ML-r2SCAN meta-GGA gives CaNi2Zn4 in I4/mmm, tetragonal an ωp of 4.64 eV.
ML-r²SCAN+rVV10 gives Ibam Ti6Ge5(110) on Fm-3m Au(111) (remark: this method failed a lab check) an ideal work of separation of 2.81 J/m^2.
ML-r²SCAN and r²SCAN+rVV10 predicts that AgGaHg2Te4 in P212121, orthorhombic has an electronic part of the relative permittivity (εel) of 12.2.
ML-r²SCAN with HSE06 band edges gives Cl_{O} in O4PY in I41/amd, tetragonal (remark: further charges may be stable) a trap level Et − Ev (0/1+) of 4.76 eV.
ML-optB86b-vdW gives InSnSbSe in R3m a formation energy from the elements of -0.18 eV per atom.
ML-HSE06 hybrid DFT predicts that SnGe2Se2S in Cmc21 has an estimated bandgap energy of 1.52 eV.
ML-r²SCAN+rVV10 with HSE06 band edges predicts that the IrTe2/MoSSe monolayer (Se side down) junction (remark: this method failed a lab check) has a φBn of 1.16 eV.
ML-r2SCAN meta-GGA gives a neutral Nb vacancy in Ba4ZrNb2Ir2O14 in Cm (Nb-rich) an E_form of 8.49 eV.